# Learned estimates of DFT results (not simulated directly)

Task: estimate the ML-DFT (PBEsol) result for the (0001) face of FrSeTe2Th2 (P-3m1, No. 164).
Answer: work function Φ 1.59 eV